Estimates for ideal, clean interfaces

Calculations on Ta(110) on MoB2(01−12) (rhombohedral MoB2 structure) with surrogate r2SCAN+rVV10 (remark: this method has passed no lab check, and failed one on pairs that react) yield a work of separation (WoS) of 5.16 J m-2. With surrogate r2SCAN+rVV10, we obtain for cubic Ca(110) on top of hexagonal Zr(10-11) a work of interfacial separation of 1.71 J m-2. With surrogate r2SCAN+rVV10, we obtain for tetragonal Hf3Si2(100) on top of tetragonal HgI2(001) (remark: this method failed a lab check: work of separation) a work of interfacial separation of 2.01 J m-2. With surrogate r2SCAN+rVV10, we obtain for hexagonal NiAs(10-10) on top of hexagonal K3As(0001) (remark: this method failed a lab check: work of separation) a work of interfacial separation of 0.84 J m-2. With surrogate r2SCAN+rVV10, we obtain for hexagonal PtSn(10-10) on top of cubic TiRu(111) a work of interfacial separation of 3.1 J m-2. Calculations on hexagonal Co(10-10) on top of rhombohedral HgIn(10-14) with surrogate r2SCAN+rVV10 yield a work of interfacial separation of 2.3 J m-2. With surrogate r2SCAN+rVV10, we obtain for β′-TaRu(101) on top of cubic HfO2(110) (remark: this method failed a lab check: work of separation) a work of interfacial separation of 2.57 J m-2. With surrogate r2SCAN+rVV10, we obtain for monoclinic NbTe2(20-1) on top of zircon-type CaCrO4(100) (remark: this method failed a lab check: work of separation) a work of interfacial separation of 0.33 J m-2. Calculations on cubic AlP(110) on top of orthorhombic KAs(001) with surrogate r2SCAN+rVV10 yield a work of interfacial separation of 0.4 J m-2. Calculations on AuCu3-type TmIn3(100) on top of orthorhombic Co2Si(100) with surrogate r2SCAN+rVV10 yield a work of interfacial separation of 3.45 J m-2. With surrogate r2SCAN+rVV10, we obtain for P63/mmc Ru(10-11) on Fm-3m BaF2(111) (remark: this method failed a lab check: work of separation) a work of interfacial separation of 0.75 J m-2. With surrogate r2SCAN+rVV10, we obtain for the interface between Sn(100) and diamond-type C(110) (remark: this method failed its lab check) a work of separation (WoS) of 2.33 J m-2. With surrogate r2SCAN+rVV10, we obtain for orthorhombic Ti6Ge5(010) on top of bcc K(110) a work of interfacial separation of 1.07 J m-2. With surrogate r2SCAN+rVV10, we obtain for cubic HfPdSn(110) on top of cubic LaP(100) a work of interfacial separation of 1.81 J m-2. Calculations on I4/mcm Ta2Ni(211) on Pm-3m CsAu(110) with surrogate r2SCAN+rVV10 (remark: this method failed a lab check: work of separation) yield a work of interfacial separation of 1.66 J m-2. With surrogate r2SCAN+rVV10, we obtain for orthorhombic Y4C5(010) on top of hexagonal Si3N4(0001) (remark: this method failed a lab check: work of separation) a work of interfacial separation of 3.95 J m-2. Calculations on orthorhombic FeAl3Si2(110) on top of trigonal CaMg2N2(0001) with surrogate r2SCAN+rVV10 (remark: this method failed a lab check: work of separation) yield a work of interfacial separation of 1.32 J m-2. With surrogate r2SCAN+rVV10, we obtain for hexagonal Zr(10-11) on top of pyrite-type PtAs2(110) (remark: this method failed a lab check: work of separation) a work of interfacial separation of 3.85 J m-2. Calculations on orthorhombic Nb3B4(001) on top of rhombohedral PdCoO2(01-15) with surrogate r2SCAN+rVV10 yield a work of interfacial separation of 3.98 J m-2. With surrogate r2SCAN+rVV10, we obtain for hcp Os(0001) on top of trigonal AlPO4(0001) (remark: this method failed a lab check: work of separation) a work of interfacial separation of 2.02 J m-2. Calculations on P6/mmm YSi2(10-10) on P42/mnm ZnSb2O6(100) with surrogate r2SCAN+rVV10 (remark: this method failed a lab check: work of separation) yield a work of interfacial separation of 2.67 J m-2. Calculations on I-42d ZnSnAs2(110) on F-43m CdTe(110) with surrogate r2SCAN+rVV10 yield a work of interfacial separation of 0.44 J m-2. Calculations on anti-ThCr2Si2-type Gd2BiO2(103) on top of cubic MgAu(100) with surrogate r2SCAN+rVV10 yield a work of interfacial separation of 1.36 J m-2. Calculations on cubic DyH2(110) on top of hexagonal Nb3Te4(10-10) with surrogate r2SCAN+rVV10 yield a work of interfacial separation of 1.54 J m-2. Calculations on the interface between Cr(110) and zinc blende-type SiC(110) with surrogate r2SCAN+rVV10 (remark: this method failed its lab check) yield a work of separation (WoS) of 3.85 J m-2. With surrogate r2SCAN+rVV10, we obtain for cubic PbSe(110) on top of orthorhombic AlTaO4(010) a work of interfacial separation of 0.59 J m-2. With surrogate r2SCAN+rVV10, we obtain for Fdd2 Ag2O3(010) on I41/a AgTcO4(001) a work of interfacial separation of 1.03 J m-2. With surrogate r2SCAN+rVV10, we obtain for Pm-3m YbIn(100) on Cmcm FeAl6(001) a work of interfacial separation of 2.31 J m-2. Calculations on fcc Ag(111) on top of orthorhombic Cu3Ge(100) with surrogate r2SCAN+rVV10 yield a work of interfacial separation of 2.15 J m-2. Calculations on monoclinic Ta6S(100) on top of monoclinic SrSiO3(11-1) with surrogate r2SCAN+rVV10 (remark: this method failed a lab check: work of separation) yield a work of interfacial separation of 1 J m-2. Calculations on hexagonal MoC(10-11) on top of orthorhombic GeSe(100) with surrogate r2SCAN+rVV10 (remark: this method failed a lab check: work of separation) yield a work of interfacial separation of 2.15 J m-2. Calculations on rhombohedral NiS(11-20) on top of tetragonal PbTiO3(100) with surrogate r2SCAN+rVV10 (remark: this method failed a lab check: work of separation) yield a work of interfacial separation of 0.61 J m-2.